Surrogate-model predictions

When I4/mmm Sr4As2O(001) on P21 HfZrO4(001) [ferroelectric hafnia (100)] is calculated with ML-estimated r²SCAN+rVV10, the work of separation is 1.3 J/m².

When P63/mcm Ti5Si3(0001) on P63/m Ti3Se4(10-10) is calculated with ML-estimated r²SCAN+rVV10, the work of separation is 2.1 J/m².